Estimated by a model fitted to DFT

zincite (ZnO), defect pair of a nickel interstitial and an indium substitutional on zinc by surrogate HSE06 -> binding energy (positive if they attract) (In_Zn(+1) + Ni_i(+2) → In_Zn–Ni_i(+3)) -1.22 eV
HfZrO₄ in Pc, monoclinic, defect pair of a tantalum substitutional on zirconium and a scandium substitutional on hafnium, ordered mixed crystal by ML-HSE06 -> binding energy (positive if they attract) (Sc_Hf(0) + Ta_Zr(+1) → Sc_Hf–Ta_Zr(+1)) 0.08 eV